According to ML-r2SCAN+rVV10 with HSE06 band edges, Zr(0001) on Si3N4(10−10) (β-silicon nitride structure) has a φ_Bn of 2.95 eV.
At the ML-r2SCAN+rVV10 with HSE06 band edges level, the La2SiO5(−101)/Ga(010) interface shows a φ_Bn of 2.64 eV.
According to ML-r2SCAN+rVV10 with HSE06 band edges, Bi(0001) on HfGeO4(112) (scheelite structure) has a φ_Bn of 2.87 eV.
According to ML-r2SCAN+rVV10 with HSE06 band edges, Tl(0001) on Ca-ended CaZrO3(010) (orthorhombic perovskite structure) has a φ_Bn of 2.17 eV.
At the ML-r2SCAN+rVV10 with HSE06 band edges level, the Si-terminated La2SiO5(010)/Ir(001) interface shows a φ_Bn of 2.91 eV.
At the ML-r2SCAN+rVV10 with HSE06 band edges level, V(110) on SiO2(101) (α-cristobalite structure) shows a φ_Bn of 3.17 eV.
According to ML-r2SCAN+rVV10 with HSE06 band edges, the TiO2-terminated BaTiO3(001)/Hf(0001) interface has a φ_Bn of -0.09 eV.
At the ML-r2SCAN+rVV10 with HSE06 band edges level, CuAu(101) on GeO2(110) (rutile structure) shows a φ_Bn of 0.52 eV.
At the ML-r2SCAN+rVV10 with HSE06 band edges level, Sn(100) on TiO2-ended BaTiO3(001) (cubic perovskite structure) shows a φ_Bn of -0.04 eV.
At the ML-r2SCAN+rVV10 with HSE06 band edges level, W(110) on ZrO2(100) (polar orthorhombic hafnia structure) shows a φ_Bn of 1.47 eV.
At the ML-r2SCAN+rVV10 with HSE06 band edges level, the LaInO3(100)/Au(111) interface shows a φ_Bn of 2.10 eV.
At the ML-r2SCAN+rVV10 with HSE06 band edges level, the corundum-structured In2O3(01−12)/Sn(100) interface shows a φ_Bn of -0.35 eV.
According to ML-r2SCAN+rVV10 with HSE06 band edges, the Sr-terminated SrZrO3(101)/Tl(0001) interface has a φ_Bn of 2.11 eV.
At the ML-r2SCAN+rVV10 with HSE06 band edges level, the InTaO4(−111)/Ta(110) interface shows a φ_Bn of 1.42 eV.
At the ML-r2SCAN+rVV10 with HSE06 band edges level, the AlN(10−10)/Pd(001) interface shows a φ_Bn of 3.61 eV.
According to ML-r2SCAN+rVV10 with HSE06 band edges, the Hf-terminated SrHfO3(010)/Al(111) interface has a φ_Bn of 1.73 eV.
According to ML-r2SCAN+rVV10 with HSE06 band edges, the LiTaO3(10−10)/Mg(0001) interface has a φ_Bn of 0.51 eV.
At the ML-r2SCAN+rVV10 with HSE06 band edges level, Ga(010) on LiF(001) (rock salt structure) shows a φ_Bn of 6.44 eV.
At the ML-r2SCAN+rVV10 with HSE06 band edges level, the Pb-terminated PbTiO3(100)/Zn(0001) interface shows a φ_Bn of 1.26 eV.
At the ML-r2SCAN+rVV10 with HSE06 band edges level, Co(0001) on MgAl2O4(001) (spinel structure) shows a φ_Bn of 3.30 eV.
At the ML-r2SCAN+rVV10 with HSE06 band edges level, the La-terminated La2SiO5(010)/Al3Sc(111) interface shows a φ_Bn of 1.82 eV.
According to ML-r2SCAN+rVV10 with HSE06 band edges, Ir(001) on KCl(001) (rock salt structure) has a φ_Bn of 3.19 eV.
At the ML-r2SCAN+rVV10 with HSE06 band edges level, the SrF2(111)/Ru(0001) interface shows a φ_Bn of 3.51 eV.
At the ML-r2SCAN+rVV10 with HSE06 band edges level, Re(0001) on Si2N2O(110) (sinoite structure) shows a φ_Bn of 4.09 eV.